Surrogate-model predictions

2H-MoS2 (P63/mmc), Sn on Mo's site next to interstitial H | ML-estimated HSE06 hybrid DFT | association energy ((Sn_{Mo}-H_{i})× formed from Sn_{Mo}′ + H_{i}•, positive if bound) 0.78 eV